## CaAl3SnAs5 (calcium aluminum tin arsenide) (space group No. 4)
ML-r²SCAN+rVV10 results
G: 28.0 GPa

## non-crystalline 33.3Al2O3-48HfO2-18.7ZrO2 (mol%)
ML-r²SCAN results
remark: a learned potential made the glass
dielectric constant κ (static): 14.6

## non-crystalline 89TeO2-11MgO (mol%)
ML-r²SCAN+rVV10 results
remark: a learned potential made the glass
ρ: 5.43 g/cm^3

## Na3Tl3InF11 (sodium thallium indium fluoride) (space group No. 82)
ML-r²SCAN results
predicted energy gap: 3.15 eV

## Au3HfTe4 (gold hafnium telluride) (space group No. 215), (100) face
ML-r²SCAN+rVV10 results
vacuum work function: 4.96 eV

## Hf (space group No. 194), dilute S solute
ML-r²SCAN results
enthalpy of solution from the pure element: -0.46 eV

## Cl2(Se2O5)(SeO3)2 (space group No. 15), vacancy on the oxygen sublattice
ML-HSE results
remark: further charges may be stable
transition level ε(0/1+) measured from the VBM: 1.39 eV

## non-crystalline 62.2SiO2-26.7SrO-8.3Al2O3-2.8Y2O3 (mol%)
ML-HSE results
remark: a learned potential made the glass
predicted band gap E_g including band-tail states: 5.53 eV